Values estimated by a neural network for possibly hypothetical materials

K2Na2CdAs2 in C2/c was studied in ML-r2SCAN+rVV10, where its electron mass (along c) equals 0.177 m_e.

Within ML-r2SCAN+U, VSbO5 in C2/c is found to have a hole Frohlich coupling of 3.8.

Within ML-r²SCAN, BaZnTlF$_7$ in P2/c (at T = 300 K) is found to have a four phonon percent of heat carrying phonons scattering of 14.4.

Within ML-r2SCAN shifted to the HSE06 gap, Ba$_7$Ti$_2$Ta$_4$O$_{21}$ in R$\bar{3}$m is found to have a refractive index at long wavelengths of 2.09.